crystal, symmetry, functional, remark, predicted band gap [eV]
orthorhombic LaCuMgS3, Cmcm, ML-DFT-HSE06, -, 2.1
BaMgTe2, R-3m, ML-DFT-HSE06, -, 2.0
orthorhombic LiBaNpN3, Cmcm, ML-DFT-HSE06, -, 2.0
monoclinic TiSn3Ge8Te12, Cm, ML-DFT-HSE06, -, 0.4
rhombohedral Fr2LiAcCl6, R-3, ML-DFT-HSE06, -, 6.5
tetragonal AgCuHgGaS4, I-4, ML-DFT-HSE06, -, 0.0
tetragonal Cu7HoIn8Te16, I-4, ML-HSEsol, 4f levels left out, 0.9
trigonal Mg6Si4C4O7, P-3m1, ML-DFT-HSE06, -, 3.0
cubic BaMg4Te4S, P2_13, ML-DFT-HSE06, -, 3.2
triclinic CuPbCd2Cl8, P1, ML-DFT-HSE06, -, 2.6
orthorhombic HgZn2S3, Cmc2_1, ML-DFT-HSE06, -, 2.2
Te2IBrF2, P3m1, ML-G0W0 with spin-orbit coupling, -, 1.7
tetragonal Sr5ScCo2SbO12, I-4, ML-DFT-HSE06, -, 2.9
tetragonal CaH3IO6, P-4m2, ML-DD-r²SCANH, -, 6.4
GeTa2O7, C2/m, ML-DFT-HSE06, -, 4.4
tetragonal RbFeTc2O8, P4mm, ML-DFT-HSE06, -, 0.1
rhombohedral VCoPt6Se3S4, R-3m, ML-DFT-HSE06, -, 0.0
orthorhombic Li2NiMn(PO4)2, Pmc2_1, ML-DFT-HSE06, -, 4.5
orthorhombic TiSn7O16, Cmmm, ML-DFT-HSE06, -, 3.4
tetragonal BiNbO4 (bismuth orthoniobate), P-42_1m, ML-DFT-HSE06, -, 3.6
rhombohedral NaYSe2, R-3m, ML-GW (G₀W₀@r²SCAN), -, 3.5
monoclinic Li9SbC6Br6, C2/c, ML-DFT-HSE06, -, 2.6
orthorhombic Rb2Ni3Se4, Fddd, ML-HSE06+D3, -, 1.9
rhombohedral Li10HgSn4Te5S9, R3, ML-HSEsol, -, 2.6
Ba2V3WO4F17, P1, ML-GW (G₀W₀@r²SCAN), -, 7.3
tetragonal La2MnTiS6, P4mm, ML-DD-r²SCANH with spin-orbit coupling, -, 1.0
rhombohedral PdAl31O48, R3, ML-DFT-HSE06, -, 2.3
rhombohedral Ca3In3Ag9S2F20, R3, ML-HSEsol, -, 2.6
orthorhombic Sr2SiAsSb, Pmmn, ML-DFT-HSE06, -, 0.0
Na3FeGe2O6, P-1, ML-DFT-HSE06, -, 2.5
monoclinic SnGdI5, P2_1, ML-DFT-HSE06, -, 2.8
Rb3AcSb2O6, P-3m1, ML-DFT-HSE06, -, 4.1